A fitted model's guesses.

Calculations on Ag$_{3}$ScO$_{3}$ [P$\bar{1}$] with ML-DFT (r2SCAN) yield a valence-band hole effective mass of 2.08 mₑ.
Calculations on TiIr on AlN(000-1) with ML-DFT (r2SCAN) yield a specific interfacial energy of 1.96 J m⁻².
Calculations on BaIr2MgGe [I4mm] with ML-DFT (r2SCAN) yield an estimated band gap of 0.00 eV.
Calculations on W$_{4}$MgSi [P4/mcc] with ML-DFT (r2SCAN) yield a B$_{0}$ of 229 GPa.